# Machine-learning estimates for possibly hypothetical materials

CaCo3Ni14N6 (Immm) | ML-DFT (r2SCAN) | B0 203 GPa